At the ML-r2SCAN+U level, Ca2ZrVO6 (C2/m) shows a fractional change in magnetic moment per fractional change in volume of 0.49.